None of the values below was calculated or measured; each is a machine-learned estimate of what the named method would yield. Some random noise has been added.

Using estimated HSE, we find that the E_b (neutral defects, energy released on pairing) for a defect pair of Ag in an interstitial position and Cr at a substitutional site in Ge is 1.8 eV.
The value we adopt for the estimated HSE interstitial trapping energy of a vacancy whose nearest neighbours include one Te in Si-I with N at an interstitial site attached (remark: all defects neutral) is 4.3 eV.
Property: work of separation (relaxed, with the impurity staying on whichever surface gives the lower energy); system: the RuAl(110)/ScB2(10-11) (aluminium diboride structure) interface after the addition of 4.8e14 atoms/cm² of H (remark: not checked against measurements); estimated r²SCAN value: about 2.2 J/m^2.
Result for the Ru(0001)/Ta2O5(100) (B-type pentoxide structure) interface after the addition of N at a dose of 1.2e15 cm^-2 (remark: not checked against measurements), estimated r²SCAN level, relaxed separation work (lower of the values for leaving the impurity on the film or on the substrate): about 0.1 J/m^2.
For the segregation energy (final minus initial energy as the dopant leaves the semiconductor interior for the best interface site) for an interstitial Mn atom at an interface site in the amorphous Al0.8Y0.2O1.5/Ge(001) stack (remark: an idealized interface; a learned potential made the glass), the estimated r²SCAN value is -1.15 eV.
Question: For Sn on the Si sublattice at the junction of Sn and Si(111) (remark: an idealized interface), what is the segregation energy (minimum dopant energy over interface sites minus its energy within the semiconductor) in estimated r²SCAN? Answer: -0.7 eV.
When a film of Sn(100) on TiSi2(010) (C49 structure) with 0.25 ML of B at the interface (remark: not checked against measurements) is treated with estimated r²SCAN, the work of separation (relaxed separated slabs minus the joined interface, per unit area, with the impurity on its preferred side) is 1.3 J/m^2.
The estimated r²SCAN number for the interfacial segregation energy of Sn at a site normally held by Si at the Si(111) face beneath a layer of Pt2Si (remark: an idealized interface) is -0.23 eV.
Within the estimated HSE approximation, the pairing energy for neutral defects (positive means attraction) for a defect pair of Te substituting for O and S substituting for O (TeO–SO) in anatase (TiO₂) takes the value 0.97 eV.
Our estimated HSE estimate of the binding energy (positive if they attract) (between neutral defects) for H on O's site next to interstitial Cr in ceria (CeO2) (Fm-3m) is 2.1 eV.
